Calculated results with some random noise added

| formula | symmetry | system | method | remark | result |
|---|---|---|---|---|---|
| wurtzite ZnO | - | N on O's site next to Na on Zn's site | approximate HSE06 | a level of Na_Zn may be missing | binding energy with pair and constituents neutral 1.46 eV |
| 4H-SiC | - | nearest-neighbour configuration of the Cl-on-C substitution and a vacancy on the Si sublattice | approximate HSE06 | v_Si can rearrange into a lower defect | pair binding energy (Cl_C(+2) + v_Si(-1) → Cl_C–v_Si(+1)) 5.59 eV |
| θ-Al2O3 | - | substitutional Hf on the Al site and one Hf atom in place of a host Al atom on neighbouring sites | approximate HSE06 | - | defect-pair binding energy for Hf_Al(0) + Hf_Al(0) → Hf_Al–Hf_Al(0) 1.11 eV |
| wurtzite AlN | - | substitutional Mg on the Al site next to substitutional Zr on the Al site | approximate HSE06 | - | binding energy associated with Mg_Al(-1) + Zr_Al(+1) → Mg_Al–Zr_Al(0) 0.22 eV |
| InGaZnO4 | P2/m | Ga vacancy beside Sn on the Ga site, an ordered alloy | approximate HSE06 | the host may rearrange around v_Ga(0); v_Ga can rearrange into a lower defect | binding energy, neutral complex from neutral partners 1.72 eV |
| monoclinic ZrO2 | - | nearest-neighbor pair of F in place of one O atom and Al at a Zr site | approximate HSE06 | - | energy gain upon Al_Zr(-1) + F_O(+1) → Al_Zr–F_O(0) 0.54 eV |
| Hf0.5Zr0.5O2 in hafnia's polar orthorhombic form, with Hf and Zr in alternate (001) planes | - | single Al atom replacing Hf with substitutional Mg on the Hf site as its nearest neighbour | approximate HSE06 | the host may rearrange around Al_Hf–Mg_Hf(0); the host may rearrange around Mg_Hf(0) | binding energy of the neutral pair 1.72 eV |
| quartz (SiO2) | P3221 | N substituting for O with Mg occupying one Si site as its nearest neighbour | approximate HSE06 | Mg_Si–N_O(-3) may not be converged; Mg_Si–N_O can rearrange into a lower defect | fixed-charge binding energy (q = -3) -2.18 eV |
| monoclinic HfO2 | P21/c | one Zr atom in place of a host Hf atom and W substituting for Hf side by side | approximate HSE06 | - | binding energy (positive if they attract) (W_Hf(+1) + Zr_Hf(0) → W_Hf–Zr_Hf(+1)) -0.05 eV |
| beta-Si3N4 | - | complex of substitutional C on the Si sublattice and O substituting for N | approximate HSE06 | C_Si–O_N(-7) can rearrange into a lower defect; the host may rearrange around C_Si–O_N(-7); C_Si–O_N(-7) may not be converged; some electrons of C_Si–O_N(-7) may be the host's own; C_Si(-4) can rearrange into a lower defect; some electrons of C_Si(-4) may be the host's own; C_Si(-4) may not be converged; the host may rearrange around O_N(-3); some electrons of O_N(-3) may be the host's own | binding energy for C_Si(-4) + O_N(-3) → C_Si–O_N(-7) 0.78 eV |
| wurtzite GaN | - | complex of a C atom occupying a Ga site and a Sc_Ga substitution | approximate HSE06 | - | association energy for C_Ga(+1) + Sc_Ga(0) → C_Ga–Sc_Ga(+1) 0.28 eV |
| zinc-blende InP | F-43m | complex of an O_P substitution and a Si atom occupying an In site | approximate HSE06 | - | energy released by the reaction O_P(0) + Si_In(+1) + e⁻ → O_P–Si_In(0) 1.11 eV |
| zinc-blende GaAs | - | complex of a Te atom occupying an As site and Te in place of one As atom | approximate HSE06 | - | binding energy for E_F pinned at mid-gap -0.31 eV |
| 2H-WSe2 | - | interstitial H beside P on the Se site | approximate HSE06 | - | binding energy (positive if they attract) (Fermi level at the conduction band's bottom) 1.22 eV |
| diamond-cubic Ge | Fd-3m | Si on the Ge sublattice directly beside the S-on-Ge substitution | approximate HSE06 | - | fixed-charge binding energy (q = +1) -0.37 eV |
| rutile SnO2 | - | In at a site normally held by Sn and interstitial H side by side | approximate HSE06 | - | Fermi-level-dependent binding energy at the conduction band's bottom 0.58 eV |
| CaF2 | Fm-3m | substitutional Y on the Ca site directly beside a vacant Ca site | approximate HSE06 | the host may rearrange around Y_Ca–v_Ca(+1); the host may rearrange around v_Ca(0) | complex binding energy, Y_Ca(+1) + v_Ca(0) → Y_Ca–v_Ca(+1) 0.37 eV |
| c-BN | - | first-neighbour pair formed by one C atom in place of a host N atom and an empty B lattice site | approximate HSE06 | C_N–v_B(-3) may not be converged; C_N–v_B can rearrange into a lower defect | complex binding energy for total charge -3 -0.6 eV |
| silicon | - | extra, interstitial Ni atom beside Bi on the Si site | approximate HSE06 | - | complex binding energy for total charge 0 -0.37 eV |
| zircon-type HfSiO4 | - | Y on Hf's site next to interstitial H | approximate HSE06 | - | binding energy (Fermi level at the valence band's top) 0.11 eV |
| bulk 2H-MoS2 | - | extra H atom between lattice sites in the first coordination shell of the Mo monovacancy | approximate HSE06 | v_Mo–H_i(-3) may not be converged | binding energy (positive if they attract) (v_Mo(-2) + H_i(-1) → v_Mo–H_i(-3)) 2.07 eV |
| zinc-blende GaSb | F-43m | nearest-neighbor pair of zinc at a gallium site and a tellurium atom occupying an antimony site | approximate HSE06 | - | binding energy (positive if they attract) (between neutral defects) 1.22 eV |
| zinc-blende GaP | - | Cd_Ga-H_i complex | approximate HSE06 | - | neutral-state association energy 2.82 eV |
| alpha-SnO | P4/nmm | In on the Sn site paired with a N_O substitution | approximate HSE06 | - | pair binding energy (In_Sn(-1) + N_O(-1) + 2 h⁺ → In_Sn–N_O(0)) 0.63 eV |